Estimates, from a fitted model

compound | ML-estimated indentation hardness [GPa]
ordered GaSb$_{0.5}$P$_{0.5}$: 6.7
Bi$_{1.52}$Sb$_{0.48}$Te$_3$: 0.82
P$\bar{1}$ Cu$_{11}$PH$_8$: 3.42
ZrTe$_{0.96}$S$_{0.04}$: 4.07
Mn$_2$NbSi$_2$: 12.9
Al$_2$Ga: 2.30
Zr$_{3.55}$Si$_{0.45}$: 5.3
RbSb$_2$Au$_3$: 1.74
Pd3C: 4.50
Li$_2$CaMg$_2$Ge$_2$: 3.14
In$_{0.83}$Al$_{0.17}$As: 4.05
Rh7Si3: 8.2
Br$_2$O$_7$: 1.56
Im-3 SiNiP2: 10.4
Mn2Si: 11.1
Nb$_{10.19}$Co$_{2.81}$: 7.2
Ru$_{0.7}$Y$_{0.3}$O$_{1.926}$: 10.5
P4$_1$2$_1$2 Fe$_5$As$_4$: 6.6
TiNi$_2$: 7.0
Sm2Ge2O7: 8.3
CN$_{0.9177}$As$_{0.0093}$: 41.4
MgGd2O4: 7.7
Ti0.89Ta0.11C: 30.4
Ge3Rh4: 6.5